{"compound": "crystalline Ru₃Ti/amorphous Al₂O₃", "method": "ML-DFT (r2SCAN)", "remark": "a learned potential made the glass; this method failed a lab check", "effective work function [eV]": 4.49}
{"compound": "Sr₃La₄Y₂Mg₃CuGe₂", "space_group": "Cm, #8", "method": "ML-DFT (r2SCAN)", "bulk modulus K [GPa]": 33.4}
{"compound": "HoPd₂B₂C", "space_group": "I4/mmm, #139", "method": "ML-DFT (r2SCAN)", "bulk modulus K [GPa]": 189}
{"compound": "Pt(001) on Bi2O3(010) (bismite structure)", "method": "ML-r2SCAN+rVV10 with HSE06 band edges", "n-SBH [eV]": 1.69}
{"compound": "In₀.₉₃₇₅Ga₀.₀₆₂₅As₀.₉₃₇₅Sb₀.₀₆₂₅/ZnSeTe (Te fraction 0.6875), coherently strained to (001)-oriented InP", "method": "ML-HSE06 + spin-orbit coupling", "remark": "this method failed a lab check", "conduction band offset Ec(ZnSe₀.₃₁₂₅Te₀.₆₈₇₅) − Ec(In₀.₉₃₇₅Ga₀.₀₆₂₅As₀.₉₃₇₅Sb₀.₀₆₂₅) [eV]": 1.21}
{"compound": "amorphous Hf₀.₈Y₀.₂O₁.₉–Ge interface", "method": "ML-r2SCAN with hybrid band edges", "remark": "a learned potential made the glass; this method failed a lab check", "conduction band discontinuity (Hf₀.₈Y₀.₂O₁.₉ minus Ge) [eV]": 2.72}
{"compound": "C₅H₈O₅", "space_group": "Pmn2₁, #31", "system": "H–C antisite pair, charge: 0", "method": "ML-DFT (r2SCAN)", "total energy change on exchanging the positions of two nearby atoms [eV]": 0.90}
{"compound": "Ir2CuB", "space_group": "P63/mmc", "system": "(10-11) surface", "method": "ML-DFT (r2SCAN)", "electron work function [eV]": 5.16}
{"compound": "amorphous Si₂₃.₄Nb₁₄.₄O₂₁.₂N₄₁.₁", "method": "ML-r2SCAN+rVV10", "remark": "a learned potential made the glass", "density ρ [g cm⁻³]": 3.93}
{"compound": "bilayer SiSb2Te4", "method": "ML-r2SCAN+rVV10", "remark": "this method failed a lab check", "work of separation [J/m^2]": 0.329}
{"compound": "Pd", "space_group": "Im-3m", "system": "dilute Sn solute", "method": "ML-DFT (r2SCAN)", "heat of solution ΔH_sol from the pure element [eV]": -2.01}
{"compound": "InPSb (Sb fraction 0.4375)/In₀.₆₈₇₅Al₀.₃₁₂₅As₀.₈₇₅Sb₀.₁₂₅, coherently strained to (001)-oriented InP", "method": "ML-HSE06 + spin-orbit coupling", "remark": "this method failed a lab check", "conduction band offset Ec(In₀.₆₈₇₅Al₀.₃₁₂₅As₀.₈₇₅Sb₀.₁₂₅) − Ec(InP₀.₅₆₂₅Sb₀.₄₃₇₅) [eV]": -0.08}
{"compound": "ordered InGe₀.₅Si₀.₅", "space_group": "P2₁/m, #11", "method": "ML-hybrid DFT (HSE06)", "estimated bandgap energy [eV]": 0.00}
{"compound": "AsAlTe", "space_group": "P-1", "method": "ML-r2SCAN and r2SCAN+rVV10", "high-frequency dielectric constant": 8.3}
{"compound": "C₆H₂₀Cl₂N₄O₄S", "space_group": "C2/c, #15", "method": "ML-r2SCAN+rVV10", "effective mass of electrons [m₀]": 2.27}
{"compound": "Ti₃As₂Te₆", "space_group": "P3̄, #147", "method": "ML-r2SCAN+rVV10", "plasma frequency [eV]": 1.36}
{"compound": "Ti₆Ga₉SiRh₆", "space_group": "P2₁/m, #11", "method": "ML-DFT (r2SCAN)", "G [GPa]": 68}
{"compound": "Pd₅GaBr₂", "space_group": "Cmc2₁, #36", "method": "ML-DFT (r2SCAN)", "ρ(300 K) [uOhm cm]": 77}
{"compound": "Sr2CdMoO6", "space_group": "Fm-3m", "method": "ML-DFT (r2SCAN)", "effective mass of electrons [m₀]": 2.12}
{"compound": "Ta2B on 4H-SiC(000-1)", "method": "ML-r2SCAN with HSE06 band edges", "remark": "this method failed a lab check", "n-SBH [eV]": 1.28}
{"compound": "CaMg8Zn15Be8S32", "space_group": "I-4", "system": "(100) surface", "method": "ML-DFT (r2SCAN)", "specific surface energy [J/m^2]": 0.70}
{"compound": "Mn3Tl4Co3Bi2O18", "space_group": "P-3", "method": "ML-r2SCAN+U", "effective hole mass [m₀]": 2.92}
{"compound": "tetragonal NbP (101)/hexagonal GaAs (101̄0) Schottky contact, coincidence cell 2", "method": "ML-r2SCAN+rVV10 with HSE06 band edges", "remark": "this method failed a lab check", "n-SBH [eV]": 0.69}
{"compound": "HgZn₂S₃ (221) surface", "space_group": "Cmc2₁, #36", "system": "from the bulk band edges", "method": "ML-hybrid DFT (HSE06)", "ionization potential (IP) [eV]": 6.54}